Estimates for ideal, clean interfaces

Crystal & Method & Remark & Interfacial work of separation [J/m2] \\
\hline
RhTe (10-11) (P6$_{3}$/mmc) grown on GdNbO$_{4}$ (010) (C2/c) & surrogate r2SCAN+rVV10 & this method failed a lab check: work of separation & 0.6 \\
PbClF (001) (P4/nmm) grown on Sr$_{3}$Sn$_{2}$O$_{7}$ (100) (Cmcm) & surrogate r2SCAN+rVV10 & - & 0.6 \\
P-3m1 Ni2In3(01-11) on Pm-3n Nb3Pt(111) & surrogate r2SCAN+rVV10 & - & 3.2 \\
Co$_{2}$MnSn (100) (Fm-3m) grown on AgIn$_{5}$Se$_{8}$ (001) (P-42m) & surrogate r2SCAN+rVV10 & this method failed a lab check: work of separation & 1.9 \\
Pd$_{4}$Se (110) (P-42$_{1}$c) grown on Ta$_{2}$GaC (0001) (P6$_{3}$/mmc) & surrogate r2SCAN+rVV10 & - & 5.1 \\
ZrIr$_{3}$ (100) (Pm-3m) grown on LuS (100) (Fm-3m) & surrogate r2SCAN+rVV10 & - & 3.6 \\
Nb (111) (Im-3m) grown on YPd$_{3}$ (110) (Pm-3m) & surrogate r2SCAN+rVV10 & - & 4.2 \\
Ru (0001)/Nb-terminated 211 MAX-type Nb$_{2}$AlC (0001) interface & surrogate r2SCAN+rVV10 & this method has passed no lab check, and failed one on pairs that react & 5.9 \\